Values estimated by a neural network for known or invented materials (not calculations).

| Crystal | Method | Shortest distance across [Å] |
|---|---|---|
| Pd(100) (Fm-3m) on a LiF(100) (Fm-3m) substrate, lattice match 2 | ML-r²SCAN+rVV10 | 2.6 |
| HoAs(100) (Fm-3m) on a GaN(110) (F-43m) substrate | ML-r²SCAN+rVV10 | 2.3 |
| Gd2Sn2O7(110) (Fd-3m) on a PbTiO3(100) (Pm-3m) substrate | ML-r²SCAN+rVV10 | 1.9 |
| P63/mmc Cr2AlC(0001) on F-43m ZnSe(110) | ML-r²SCAN+rVV10 | 2.4 |
| Fm-3m NaCl(100) on Pm-3m RbAu(110) | ML-r²SCAN+rVV10 | 3.1 |
| CsPbCl3(100) (Pm-3m) on a Si2CN4(100) (Aea2) substrate | ML-r²SCAN+rVV10 | 2.1 |
| TiGe2(001) (Fddd) on a Fe3Al(110) (Fm-3m) substrate | ML-r²SCAN+rVV10 | 2.4 |
| Au(111) (Fm-3m) on an InSb(111)A (F-43m) substrate | ML-r²SCAN+rVV10 | 2.7 |
| GeSe(100) (Pnma) on a KBr(100) (Fm-3m) substrate | ML-r²SCAN+rVV10 | 3.4 |
| CaO(100) (Fm-3m) on a CdS(110) (F-43m) substrate | ML-r²SCAN+rVV10 | 2.3 |
| P63/mmc Ru(0001) on R-3m CdCN2(01-12) | ML-r²SCAN+rVV10 | 2.1 |
| AlGa3N4(010) (Cm) [wurtzite (11-20)] on a MoO2(001) (P4_2/mnm) substrate | ML-r²SCAN+rVV10 | 1.8 |